Estimated by a model fitted to DFT

4H-SiC in P63mc, N on C's site next to Sn on C's site by ML-estimated DFT-HSE06 (remark: shallow levels aren't counted) → (+/2+) level relative to the valence band maximum 0.26 eV
monoclinic HfO<sub>2</sub>, Zr<sub>Hf</sub>–Fe<sub>i</sub> center by ML-DFT-HSE06 (remark: shallow levels aren't counted) → (+/2+) level's depth below the conduction band minimum 3.34 eV
α-Al<sub>2</sub>O<sub>3</sub> in R-3c, Zr<sub>Al</sub>–C<sub>i</sub> center by ML-predicted DFT-HSE06 → binding energy E<sub>b</sub> (Zr<sub>Al</sub><sup>+</sup> + C<sub>i</sub><sup>2-</sup> → (Zr<sub>Al</sub>-C<sub>i</sub>)<sup>-</sup>, positive if bound) 2.61 eV